These calculated values have been blurred a little, so none is exact

monoclinic HfO2 (space group P21/c), complex of the Mg_Hf substitutional defect and a single S atom replacing O at nearest-neighbour separation by approximate HSE06 (remark: Mg_Hf–S_O(+4) may not be converged) -> association energy for Mg_Hf(0) + S_O(+4) → Mg_Hf–S_O(+4) 4.11 eV